Estimates for ideal, clean interfaces

ML-predicted r²SCAN+rVV10 gives P-3m1 MgI2(0001) on R-3c AlF3(0001) a work of separation of 0.2 J m-2.

ML-predicted r²SCAN+rVV10 predicts that Ni$_2$In$_3$(0001) with a HfN(100) overlayer has a work of separation of 1.8 J m-2.

ML-predicted r²SCAN+rVV10 gives Sr$_3$GaN$_3$(0001) with a Co$_2$MnSi(111) overlayer (remark: this method failed a lab check: work of separation) a work of separation of 2.5 J m-2.

ML-predicted r²SCAN+rVV10 gives NaO(10$\bar{1}$0) with a Gd$_2$Sn$_2$O$_7$(110) overlayer a work of separation of 1.3 J m-2.

ML-predicted r²SCAN+rVV10 gives Hf$_5$Ge$_3$(0001) with a CoPt(101) overlayer a work of separation of 3.6 J m-2.

ML-predicted r²SCAN+rVV10 gives ZrRu(110) with a VN(100) overlayer a work of separation of 2.8 J m-2.

ML-predicted r²SCAN+rVV10 predicts that cubic ZrO$_2$(110) with an In(001) overlayer (remark: this method failed a lab check: work of separation) has a work of separation of 0.8 J m-2.

ML-predicted r²SCAN+rVV10 predicts that Li$_2$Te(111) with a NbIr(110) overlayer (remark: this method failed a lab check: work of separation) has a work of separation of 1.2 J m-2.

ML-predicted r²SCAN+rVV10 gives the Cr(110)/CdF$_2$(110) (fluorite structure) interface (remark: this method failed a lab check: a work of adhesion's change between two substrates) a work of separation of 2.3 J m-2.

ML-predicted r²SCAN+rVV10 predicts that BaCu$_2$Se$_2$(001) with a NbIr(100) overlayer (remark: this method failed a lab check: work of separation) has a work of separation of 3.3 J m-2.

ML-predicted r²SCAN+rVV10 predicts that CuAlS$_2$(101) with a GaS(0001) overlayer has a work of separation of 0.2 J m-2.

ML-predicted r²SCAN+rVV10 predicts that AlF$_3$(01$\bar{1}$2) with a Nb$_2$C(100) overlayer (remark: this method failed a lab check: work of separation) has a work of separation of 1.1 J m-2.

ML-predicted r²SCAN+rVV10 predicts that P63/mmc Ru(0001) on I4/mcm TlInTe2(100) (remark: this method failed a lab check: work of separation) has a work of separation of 1.6 J m-2.

ML-predicted r²SCAN+rVV10 gives LaGa$_2$(10$\bar{1}$2) with a Sr$_2$Nb$_5$O$_9$(001) overlayer a work of separation of 2.1 J m-2.

ML-predicted r²SCAN+rVV10 gives K$_2$PtS$_2$(001) with a BaPdS$_2$(010) overlayer a work of separation of 0.8 J m-2.

ML-predicted r²SCAN+rVV10 predicts that Hf$_2$Si(001) with a RuAl(100) overlayer has a work of separation of 6.4 J m-2.

ML-predicted r²SCAN+rVV10 predicts that B(01$\bar{1}$2) with a ZrS(001) overlayer (remark: this method failed a lab check: work of separation) has a work of separation of 1.6 J m-2.

ML-predicted r²SCAN+rVV10 gives Ta$_2$Te$_3$(20$\bar{1}$) with a PdCu$_3$(100) overlayer a work of separation of 1.4 J m-2.

ML-predicted r²SCAN+rVV10 gives Os(0001) with a Pt$_6$Si$_5$(001) overlayer a work of separation of 4.6 J m-2.

ML-predicted r²SCAN+rVV10 predicts that Ti$_2$AlN(0001) with a Sb(0001) overlayer has a work of separation of 2.5 J m-2.

ML-predicted r²SCAN+rVV10 gives PbTi$_3$O$_7$(001) with a Nb$_3$Sn(111) overlayer (remark: this method failed a lab check: work of separation) a work of separation of 2.5 J m-2.

ML-predicted r²SCAN+rVV10 predicts that Pm-3n W(111) on Pm-3m CoGa(111) has a work of separation of 6.5 J m-2.

ML-predicted r²SCAN+rVV10 gives LaOCl(001) with a LaMg$_3$(100) overlayer (remark: this method failed a lab check: work of separation) a work of separation of 0.4 J m-2.

ML-predicted r²SCAN+rVV10 predicts that the Ir(001)/VB(101) (CrB structure) interface (remark: this method has passed no lab check, and failed one on pairs that react) has a work of separation of 5.4 J m-2.

ML-predicted r²SCAN+rVV10 predicts that Sr$_2$TiO$_4$(110) with a LaH$_2$(111) overlayer (remark: this method failed a lab check: work of separation) has a work of separation of 1.3 J m-2.

ML-predicted r²SCAN+rVV10 gives hexagonal C(0001) with a NbGe$_2$(10$\bar{1}$0) overlayer a work of separation of 0.8 J m-2.

ML-predicted r²SCAN+rVV10 gives P-62m Pd2Si(10-10) on R3m BaTiO3(11-20) (remark: this method failed a lab check: work of separation) a work of separation of 1.3 J m-2.

ML-predicted r²SCAN+rVV10 predicts that CuInS$_2$(110) with an YScO$_3$(001) overlayer has a work of separation of 1.2 J m-2.

ML-predicted r²SCAN+rVV10 predicts that Pm-3m ZrRu(100) on I4/mcm Hf2Si(101) has a work of separation of 5.1 J m-2.

ML-predicted r²SCAN+rVV10 predicts that Cmcm V2B3(010) on I-42m Cu2CdGeTe4(001) (remark: this method failed a lab check: work of separation) has a work of separation of 2.1 J m-2.

ML-predicted r²SCAN+rVV10 predicts that Mo$_2$C(010) with a CoGa(110) overlayer has a work of separation of 3.8 J m-2.

ML-predicted r²SCAN+rVV10 predicts that TiCoSb(110) with an AgBr(100) overlayer has a work of separation of 1.3 J m-2.